Values estimated by a neural network for known or invented materials

Ir₈Na₈O₂₇ (P-4m2, #115), neutral O-site vacancy, at the O-rich extreme by ML-r2SCAN -> formation enthalpy 0.0 eV
CaLa2ZnN (P4/mmm), neutral Zn vacancy, Zn-rich by ML-r2SCAN -> formation enthalpy 1.2 eV
InLu₂O₂ (I4/mmm, #139), neutral O-site vacancy, at the O-rich extreme by ML-r2SCAN -> formation enthalpy 6.4 eV
NbO₆SrW (P-1, #2), neutral O-site vacancy, at the O-rich extreme by ML-r2SCAN -> formation enthalpy 5.3 eV
Al₂CS (Pm, #6), neutral S-site vacancy, at the S-rich extreme by ML-r²SCANh -> formation enthalpy 4.6 eV
BaHf₃Mg₂ (Cmcm, #63), neutral Mg-site vacancy, at the Mg-rich extreme by ML-r2SCAN -> formation enthalpy 1.4 eV
P₂SrZn₂ (I4₁/amd, #141), neutral P-site vacancy, at the P-rich extreme by ML-r2SCAN -> formation enthalpy 2.9 eV
ZrSPt (Pnma), neutral Zr vacancy, Zr-rich by ML-r2SCAN -> formation enthalpy 3.2 eV